Estimates, from a fitted model

For each compound: ML-estimated band gap [eV]; ML-estimated modulus of compression [gigapascals]; ML-estimated enthalpy of formation [eV/atom]
GeB3, 1.98 141 -0.03
NaLa3H4S7, 2.99 40.3 -1.47
orthorhombic Na2ZrF2Se2O6 [No. 64], 4.70 40.3 -2.18
K2CrTiSb3O12, 2.48 89 -2.09
OsSb1.84As0.16, 0.31 134 -0.10
CsK3FeCl6, 3.18 19.3 -1.96
In0.1Al0.9P, 2.46 86 -0.73
K3Ga3Ge7Se19.97S0.03, 2.33 24.2 -0.65
Ba1.86Sr0.14SnO4, 3.98 120 -2.73
Gd3.6Pr0.4TiS4O4, 1.20 100 -2.99
Zn0.42Cu0.58Fe2O4 [Fd-3m], 1.57 173 -1.57
Cs0.9Rb0.1InS2, 3.37 23.3 -1.17
Sr0.08Ba0.92O, 4.19 75 -2.87
ZnSiAsP, 1.94 86 -0.34
BaTe0.9C0.1F0.06, 2.12 31.5 -1.81
SH6C2O9, 7.23 16.4 -1.18
ferric selenide (Fe2Se3), 0.76 34.4 -0.35
Ni0.01PbSe0.99, 0.23 52 -0.49
Cs1.9Rb0.1NaYCl6, 6.96 20.1 -2.50
TbRbSe4, 1.69 35.7 -1.33
cubic AgIn2Te2.1O0.9Br [No. 225], 1.25 25.9 -0.73
Ti5La2BaO14, 3.33 135 -3.49
AgPSe2, 1.89 38.3 -0.14
Ba4Sb0.92Ta0.08AsO, 0.90 38.5 -1.67
Sr1.8La0.2FeSbO6, 2.31 161 -2.51
SrZnSe2, 2.63 48.4 -1.53
Nd15LaO24, 4.92 136 -3.73
Be2Pr2SiO7, 6.20 152 -3.48
chromium selenide bromide (CrSeBr), 1.33 19.3 -0.86
KAsP2O6, 4.49 25.1 -2.16
PdNa2O2, 1.69 72 -1.30
Ag0.92BiCu0.08S2 [Fm-3m], 0.92 53 -0.26